Estimated by a model fitted to DFT

| compound | symmetry | case | method | result |
|---|---|---|---|---|
| silicon | - | complex of In on the Si sublattice and interstitial Mn at nearest-neighbour separation | ML-predicted HSE06 | binding energy evaluated at mid-gap 0.98 eV |
| monoclinic ZrO2 | - | nearest-neighbor pair of tin substituting for zirconium and phosphorus in place of one zirconium atom | estimated HSE06 | binding energy of the -3 complex 0.22 eV |
| θ-Al2O3 | - | complex of a scandium atom occupying an aluminum site and a hydrogen interstitial | surrogate HSE06 | pair binding energy (Sc_Al(0) + H_i(+1) → Sc_Al–H_i(+1)) 0.15 eV |
| cubic ZnSe | - | Sc substituting for Zn next to the As_Se substitutional defect | ML-predicted HSE06 | binding energy (positive if they attract) (As_Se(-1) + Sc_Zn(+1) → As_Se–Sc_Zn(0)) 0.64 eV |
| 4H-SiC | P63mc | complex of C on the Si site and Ti in place of one Si atom | ML-predicted HSE06 | binding energy of the pair in charge state 0 0.07 eV |
| diamond | - | palladium substituting for carbon beside substitutional beryllium on the carbon sublattice | ML-predicted HSE06 | binding energy for Be_C(0) + Pd_C(+1) → Be_C–Pd_C(+1) 6.09 eV |
| w-AlN | - | B substituting for Al paired with the As_N substitutional defect at nearest-neighbour distance | surrogate HSE06 | binding energy when E_F lies at mid-gap 1.19 eV |
| polar orthorhombic HfO2 | - | La occupying one Hf site next to the W_Hf substitutional defect | ML-predicted HSE06 | energy lowering upon pairing, La_Hf(-1) + W_Hf(-6) → La_Hf–W_Hf(-7) -0.34 eV |
| α-quartz SiO2 | P3221 | Mg on Si's site next to Y on Si's site | ML-predicted HSE06 | complex binding energy with E_F at mid-gap -0.29 eV |
| InGaZnO4 | P2/m | nearest-neighbor pair of a lithium atom at an interstitial site and beryllium on the zinc site, an ordered alloy | ML-estimated HSE06 | energy lowering upon pairing, Be_Zn(0) + Li_i(+1) → Be_Zn–Li_i(+1) 0.24 eV |
| wurtzite ZnO | - | substitutional Be on the Zn site next to the La_Zn substitutional defect | ML-estimated HSE06 | E_B (neutral) 0.31 eV |
| wurtzite GaN | - | nearest-neighbor pair of a N vacancy and a S_N substitution | surrogate HSE06 | association energy for S_N(+1) + v_N(+1) → S_N–v_N(+2) -0.25 eV |
| orthorhombic Si2N2O | - | complex of substitutional Sc on the Si sublattice and an extra, interstitial H atom | estimated HSE06 | pair binding energy (Sc_Si(-1) + H_i(-1) → Sc_Si–H_i(-2)) -0.29 eV |
| β-Ga2O3 | - | S on O's site next to interstitial Cl | estimated HSE06 | association energy for S_O(+4) + Cl_i(+1) → S_O–Cl_i(+5) -0.62 eV |
| bixbyite Y2O3 | - | Si on O's site next to Sn on Y's site | ML-estimated HSE06 | fixed-charge binding energy for Si_O(+2) + Sn_Y(+1) → Si_O–Sn_Y(+3) 1.49 eV |
| HfZrO4 | Pc | Al_Zr-V_Hf pair, an ordered alloy | ML-predicted HSE06 | complex binding energy, Al_Zr(-1) + v_Hf(-4) → Al_Zr–v_Hf(-5) -0.07 eV |